Crystal; Space group; Case; Functional; Remark; Transition level above valence band (0/-1) [eV]
Al2GeO5; Pnma; interstitial O; ML-HSE06; further charges may be stable; 3.02
tin niobium oxide SnNb2O6; #146; Al-for-Sn substitution (AlSn); ML-DD-RSH-CAM; further charges may be stable; 3.24
Y2Se2(MoSe4); C2/c; interstitial Se; ML-DD-RSH-CAM; further charges may be stable; 1.02
BaI2O7Si2Y2; #2; Mg-for-Y substitution (MgY); ML-HSE06; further charges may be stable; 0.68